Surrogate-model predictions

cubic V3Sb(110) on tetragonal Hf2Si(211) by estimated r2SCAN+rVV10 => interfacial work of separation 4.33 J/m2
hexagonal YCu5(10-10) on monoclinic MgV2O6(001) by estimated r2SCAN+rVV10 (remark: this method failed a lab check: work of separation) => interfacial work of separation 2.11 J/m2
tetragonal ZrSiS(001) on orthorhombic Y3TaO7(010) by estimated r2SCAN+rVV10 (remark: this method failed a lab check: work of separation) => interfacial work of separation 0.85 J/m2
monoclinic LuNbO4(010) on orthorhombic Ag2BaSnSe4(001) by estimated r2SCAN+rVV10 => interfacial work of separation 0.54 J/m2